Surrogate-model predictions

With ML-r2SCAN+rVV10, we obtain for Pnnm Pd2B(010) on Fm-3m NiSi2(110) an interfacial work of separation of 2.31 J/m^2. Calculations on a film of Pr2O2Te(101) on Ba2ZnN2(101) with ML-r2SCAN+rVV10 yield an interfacial work of separation of 1.81 J/m^2. With ML-r2SCAN+rVV10, we obtain for a film of PdCoO2(0001) on B(10-11) (remark: this method failed a lab check: work of separation) an interfacial work of separation of 5.14 J/m^2. With ML-r2SCAN+rVV10, we obtain for a film of Si2N2O(100) on K2Pt(110) an interfacial work of separation of 2.08 J/m^2. With ML-r2SCAN+rVV10, we obtain for a film of hexagonal CdS(10-10) on MnTe(10-12) an interfacial work of separation of 0.67 J/m^2. With ML-r2SCAN+rVV10, we obtain for a film of CrGeTe3(0001) on Ca3GeO(011) an interfacial work of separation of 0.71 J/m^2. Calculations on P-4m2 CdZnTe2(001) [zincblende (100)] on P4/nmm AgLaOS(001) with ML-r2SCAN+rVV10 yield an interfacial work of separation of 1.11 J/m^2. Calculations on a film of Sr3V2O8(0001) on ScAl3N4(010) [wurtzite (11-20)] with ML-r2SCAN+rVV10 yield an interfacial work of separation of 1.25 J/m^2. Calculations on a film of TiSb2(101) on Te2SO7(010) with ML-r2SCAN+rVV10 (remark: this method failed a lab check: work of separation) yield an interfacial work of separation of 0.46 J/m^2. Calculations on a film of ZrN(100) on NbP(103) with ML-r2SCAN+rVV10 yield an interfacial work of separation of 2.04 J/m^2. With ML-r2SCAN+rVV10, we obtain for a film of Cu(100) on AgCuS(010) (remark: this method failed a lab check: work of separation) an interfacial work of separation of 2.08 J/m^2. Calculations on a film of PdTe(10-10) on Al(100) with ML-r2SCAN+rVV10 yield an interfacial work of separation of 1.78 J/m^2. Calculations on a film of Nb(110) on AgGaSe2(103) with ML-r2SCAN+rVV10 (remark: this method failed a lab check: work of separation) yield an interfacial work of separation of 2.69 J/m^2. Calculations on a film of LuS(100) on ZrB2(0001) with ML-r2SCAN+rVV10 yield an interfacial work of separation of 3.55 J/m^2. With ML-r2SCAN+rVV10, we obtain for a film of TiSi2(010) [Cmcm] on Si(110) (remark: this method failed a lab check: work of separation) an interfacial work of separation of 2.73 J/m^2. With ML-r2SCAN+rVV10, we obtain for a film of B13C2(01-12) on Co2MnGa(110) an interfacial work of separation of 3.8 J/m^2. Calculations on a film of Sm(0001) on Ta3B2(110) with ML-r2SCAN+rVV10 yield an interfacial work of separation of 3.67 J/m^2. Calculations on a film of CuInS2(110) on SrTa2O6(001) with ML-r2SCAN+rVV10 yield an interfacial work of separation of 0.53 J/m^2. Calculations on a film of FeAl6(100) on TiC(100) with ML-r2SCAN+rVV10 yield an interfacial work of separation of 2.59 J/m^2. Calculations on Pnma Pd3B(010) on Fm-3m ThN(100) with ML-r2SCAN+rVV10 yield an interfacial work of separation of 2.83 J/m^2. Calculations on a film of TaO2(110) on TmAu(100) with ML-r2SCAN+rVV10 yield an interfacial work of separation of 2.86 J/m^2. With ML-r2SCAN+rVV10, we obtain for a film of TaTe2(20-1) on VIr3(111) an interfacial work of separation of 1.51 J/m^2. With ML-r2SCAN+rVV10, we obtain for a film of Ta2Ni(110) on Cr(100) an interfacial work of separation of 4.11 J/m^2. Calculations on a film of MgBe2N2(0001) on AlGaAs2(100) [zincblende (110)] with ML-r2SCAN+rVV10 yield an interfacial work of separation of 0.52 J/m^2.